Approximate values from a learned model for real and hypothetical materials

Calculations on P63/mmc AuSn(0001) on P63/mmc SrCuAs(10-10) with ML-r2SCAN+rVV10 with HSE06 band edges (remark: this method failed a lab check) yield a φBn of 0.69 eV.

Calculations on P4/mmm CuAu(101) on Cmc21 Y3GaO6(110) with ML-r2SCAN+rVV10 with HSE06 band edges (remark: this method failed a lab check) yield a φBn of 2.48 eV.

With ML-r2SCAN+rVV10 with HSE06 band edges, we obtain for Pm-3m NiAl(110) on Fm-3m LiF(100) (remark: this method failed a lab check) a φBn of 5.40 eV.

Calculations on Co₂Si(100) on B(01-12), fit 2 with ML-r2SCAN+rVV10 with HSE06 band edges (remark: this method failed a lab check) yield a φBn of 1.42 eV.

With ML-r2SCAN+rVV10 with HSE06 band edges, we obtain for Cmcm ZrSi2(010) on Fm-3m K2Te(111) (remark: this method failed a lab check) a φBn of 0.51 eV.

With ML-r2SCAN+rVV10 with HSE06 band edges, we obtain for NbAs₂(10-1) on CuAlS₂(110), fit 2 (remark: this method failed a lab check) a φBn of 1.91 eV.

Calculations on Fm-3m Ag(100) on P-3m1 Mg3Sb2(0001), fit 2 with ML-r2SCAN+rVV10 with HSE06 band edges (remark: this method failed a lab check) yield a φBn of 0.16 eV.

Calculations on IrGe(001) on SeO₂(100) with ML-r2SCAN+rVV10 with HSE06 band edges (remark: this method failed a lab check) yield a φBn of 1.62 eV.

Calculations on AlB₂(0001) on SrHfO₃(010) with ML-r2SCAN+rVV10 with HSE06 band edges (remark: this method failed a lab check) yield a φBn of 2.11 eV.

With ML-r2SCAN+rVV10 with HSE06 band edges, we obtain for Cu(110) on ScTaO₄(110) (remark: this method failed a lab check) a φBn of 1.63 eV.

Calculations on Fm-3m Cu(111) on P4/nmm PrOCl(001) with ML-r2SCAN+rVV10 with HSE06 band edges (remark: this method failed a lab check; 4f levels left out) yield a φBn of 2.11 eV.

Calculations on Ni₃B(010) on CaMg₂As₂(0001) with ML-r2SCAN+rVV10 with HSE06 band edges (remark: this method failed a lab check) yield a φBn of 0.82 eV.

Calculations on δ-NbN(100) on BaCu₂Se₂(100) with ML-r2SCAN+rVV10 with HSE06 band edges (remark: this method failed a lab check) yield a φBn of 0.57 eV.

Calculations on Ti₃Al(0001) on Li₂CN₂(213) with ML-r2SCAN+rVV10 with HSE06 band edges (remark: this method failed a lab check) yield a φBn of 1.51 eV.

Calculations on Ta(110) on BaAu₂O₄(110) with ML-r2SCAN+rVV10 with HSE06 band edges (remark: this method failed a lab check) yield a φBn of 1.11 eV.

Calculations on TiRu(110) on InGa₃N₄(010) [wurtzite (11-20)] with ML-r2SCAN+rVV10 with HSE06 band edges (remark: this method failed a lab check) yield a φBn of 0.17 eV.

Calculations on Ti₂AlN(0001) on KH(100) with ML-r2SCAN+rVV10 with HSE06 band edges (remark: this method failed a lab check) yield a φBn of 0.58 eV.

Calculations on HoHg(110) on BeO(10-10) with ML-r2SCAN+rVV10 with HSE06 band edges (remark: this method failed a lab check; 4f levels left out) yield a φBn of 4.37 eV.

With ML-r2SCAN+rVV10 with HSE06 band edges, we obtain for Ru₂Si(001) on SiGe(110) (remark: this method failed a lab check) a φBn of 0.75 eV.

With ML-r2SCAN+rVV10 with HSE06 band edges, we obtain for Fm-3m Ag(111) on R-3m B6O(01-12) (remark: this method failed a lab check) a φBn of 1.47 eV.

With ML-r2SCAN+rVV10 with HSE06 band edges, we obtain for Pm-3m ScPt(110) on P-62m CaAgAs(10-10) (remark: this method failed a lab check) a φBn of 0.02 eV.

With ML-r2SCAN+rVV10 with HSE06 band edges, we obtain for Fm-3m Co2FeAl(111) on P63/mmc CuAlO2(10-10) (remark: this method failed a lab check) a φBn of 1.47 eV.

Calculations on Rh(110) on Bi₂Se₃(0001) with ML-r2SCAN+rVV10 with HSE06 band edges (remark: this method failed a lab check) yield a φBn of -0.52 eV.

With ML-r2SCAN+rVV10 with HSE06 band edges, we obtain for NdPt₂(110) on LaSeF(10-10) (remark: this method failed a lab check; 4f levels left out) a φBn of 0.29 eV.

With ML-r2SCAN+rVV10 with HSE06 band edges, we obtain for P-3m1 Sb2Te(0001) on Fm-3m CaO(100) (remark: this method failed a lab check) a φBn of 4.04 eV.

Calculations on Pd₁₃Te₃(100) on BaAu₂P₄(001) with ML-r2SCAN+rVV10 with HSE06 band edges (remark: this method failed a lab check) yield a φBn of 0.46 eV.

Calculations on PdHg(101) on Ca₃PN(100), fit 3 with ML-r2SCAN+rVV10 with HSE06 band edges (remark: this method failed a lab check) yield a φBn of 1.53 eV.

With ML-r2SCAN+rVV10 with HSE06 band edges, we obtain for P42/mnm TaO2(100) on R-3m B6P(0001) (remark: this method failed a lab check) a φBn of 1.17 eV.

Calculations on Ta₂Si(101) on monoclinic HfZrO₄(001) [ferroelectric hafnia (100)] with ML-r2SCAN+rVV10 with HSE06 band edges (remark: this method failed a lab check) yield a φBn of 1.50 eV.

With ML-r2SCAN+rVV10 with HSE06 band edges, we obtain for IrO₂(100) on CaO₂H₂(0001) (remark: this method failed a lab check) a φBn of 4.32 eV.

With ML-r2SCAN+rVV10 with HSE06 band edges, we obtain for NdGa₂(10-11) on ZnO(10-10) (remark: this method failed a lab check; 4f levels left out) a φBn of -0.11 eV.

With ML-r2SCAN+rVV10 with HSE06 band edges, we obtain for CuAu(101) on CuBS₂(110) (remark: this method failed a lab check) a φBn of 1.43 eV.